At the ML-DFT (r2SCAN) level, CoTc on amorphous ZrO2 (remark: a learned potential made the glass; this method failed a lab check) shows an effective work function of 4.3 eV.
At the ML-DFT (r2SCAN) level, the interface between crystalline MoMn and a-Al2O3 (remark: a learned potential made the glass; this method failed a lab check) shows an effective work function of 4.2 eV.
At the ML-DFT (r2SCAN) level, the interface between InSi3 and a-HfO2 (remark: a learned potential made the glass; this method failed a lab check) shows an effective work function of 3.8 eV.
According to ML-DFT (r2SCAN), the interface between crystalline ScIrC2 and a-ZrO2 (remark: a learned potential made the glass; this method failed a lab check) has an effective work function of 4.0 eV.
At the ML-DFT (r2SCAN) level, crystalline Ir3Ni on amorphous Al2O3 with 7 O/nm² between them (remark: a learned potential made the glass; this method failed a lab check) shows an effective work function of 6.4 eV.
At the ML-DFT (r2SCAN) level, the interface between crystalline W3HfC4 and a-HfO2 (remark: a learned potential made the glass; this method failed a lab check) shows an effective work function of 4.0 eV.
At the ML-DFT (r2SCAN) level, the interface between crystalline HfTl and a-HfO2 (remark: a learned potential made the glass; this method failed a lab check) shows an effective work function of 3.6 eV.
At the ML-DFT (r2SCAN) level, the interface between crystalline Mo3WN4 and a-Al2O3, interfacial oxygen 7 nm⁻² (remark: a learned potential made the glass; this method failed a lab check) shows an effective work function of 5.8 eV.
At the ML-DFT (r2SCAN) level, the interface between crystalline IrNi and a-Al2O3, interfacial oxygen 4.5 nm⁻² (remark: a learned potential made the glass; this method failed a lab check) shows an effective work function of 5.8 eV.
At the ML-DFT (r2SCAN) level, the interface between crystalline BiNbC2 and a-Al2O3, interfacial oxygen 2 nm⁻² (remark: a learned potential made the glass; this method failed a lab check) shows an effective work function of 4.1 eV.
At the ML-DFT (r2SCAN) level, the interface between largely disordered PdPb and a-Al2O3 (remark: a learned potential made the glass; this method failed a lab check) shows an effective work function of 4.2 eV.
According to ML-DFT (r2SCAN), the interface between BeZr and a-HfO2, interfacial oxygen 4.5 nm⁻² (remark: a learned potential made the glass; this method failed a lab check) has an effective work function of 3.5 eV.